| Formula | Space group | System | Method | Remark | Result |
|---|---|---|---|---|---|
| Li29Mg2O(CN2)15(NH2) | Cm | - | ML-r²SCAN | - | estimated band gap Eg 4.05 eV |
| Al2O3 | Pna21 | Y on Al's site | ML-DD-RSH-CAM | further charges may be stable | (0/-) defect level above the top of the valence band 8.27 eV |
| Ba4Sr2O | P21/m | - | ML-HSE06 | - | estimated band gap Eg 0.00 eV |
| Ni₉RuCu₂ intermetallic | P3̄m1 | - | ML-r²SCAN | - | incompressibility 214 GPa |